Within ML-r2SCAN+rVV10, C₄Sn [#175] is found to have a shear modulus of 32.9 GPa. Within ML-r2SCAN+rVV10, monolayer antimonene on Ta(110) is found to have a unrelaxed work of separation of 1.82 J/m². Within ML-DFT-r2SCAN, Sr3Ge2 [R-3] (remark: without LO-TO splitting) is found to have a highest zone-center phonon of 179 cm-1. Within an ML model of a dielectric-dependent hybrid+SOC, the lead hafnate–Ca₀.₅Sr₀.₅SnO₃ heterointerface on a (001) BaSnO₃ substrate (remark: this method failed a lab check) is found to have an electron barrier from the first layer into the second of -0.64 eV. amorphous S₃₉Ge₃₁Se₁₁Si₁₀Sb₉ was studied in ML-DFT-HSE06 (remark: a learned potential made the glass), where its estimated gap without tail states equals 2.06 eV. Within an ML model of a learned potential, amorphous Si61Ta34Ti5 oxynitride with 9% N is found to have a density of 3.99 g/cm³. Within ML-DFT-r2SCAN, the (130) surface of RaMgO2 [Cmcm] is found to have an ionization potential of 3.29 eV. Within ML-DFT-r2SCAN, a Mn₆Ti₅V(010) slab [#71] is found to have a work function of 4.39 eV.